Estimated by a model fitted to DFT

ML-HSE06 hybrid DFT gives a Mg dopant on a Ga site paired with an interstitial vanadium atom in monoclinic gallium sesquioxide a pair binding energy (Mg(Ga) (q = -1) + vanadium(i) (q = +2) -> (Mg(Ga)-vanadium(i)) (q = +1), energy released on pairing) of 1.07 eV.

estimated HSE06 gives the nearest-neighbour configuration of an extra Cr atom between lattice sites and an empty Hf lattice site in monoclinic HfO2 an association energy for v_Hf(-2) + Cr_i(+2) → v_Hf–Cr_i(0) of 5.47 eV.